Estimated by a model fitted to DFT

ML-predicted r2SCAN+rVV10 predicts that the fcc Cu(100)/orthorhombic SrCaSn(100) interface (remark: this method failed a lab check: work of separation) has a W_sep of 1.3 J/m^2. ML-predicted r2SCAN+rVV10 gives Fm-3m Co2FeAl(111) on I4/mmm SnF4(001) (remark: this method failed a lab check: work of separation) a W_sep of 1.2 J/m^2. ML-predicted r2SCAN+rVV10 gives the cubic NdB6(111)/hexagonal WN(0001) interface a W_sep of 4.8 J/m^2. ML-predicted r2SCAN+rVV10 gives the D03 Fe3Si(111)/tetragonal K2PtCl4(100) interface (remark: this method failed a lab check: work of separation) a W_sep of 0.8 J/m^2. ML-predicted r2SCAN+rVV10 gives Fm-3m Rh(100) on P4mm BaTiO3(110) (remark: this method failed a lab check: work of separation) a W_sep of 1.6 J/m^2. ML-predicted r2SCAN+rVV10 predicts that P63/mmc Ti2AlN(10-10) on I4/mmm TiH2(112) has a W_sep of 2.7 J/m^2. ML-predicted r2SCAN+rVV10 predicts that the bcc Li(110)/trigonal Ti3O(10-10) interface has a W_sep of 1.8 J/m^2. ML-predicted r2SCAN+rVV10 gives Pm-3m HoMg(100) on I4/mmm Y2BiO2(101) a W_sep of 2.3 J/m^2. ML-predicted r2SCAN+rVV10 predicts that the TaN(11-20) [P-6m2]/tetragonal PdHg(101) interface has a W_sep of 2.6 J/m^2. ML-predicted r2SCAN+rVV10 predicts that the B2 VTc(100)/tetragonal Ta4N5(100) interface has a W_sep of 4.1 J/m^2. ML-predicted r2SCAN+rVV10 gives the monoclinic NbSb2(20-1)/CsCl-type TmTl(110) interface a W_sep of 1.8 J/m^2. ML-predicted r2SCAN+rVV10 gives the TaN(11-20) [P-6m2]/CsCl-type YbPd(110) interface a W_sep of 2.8 J/m^2.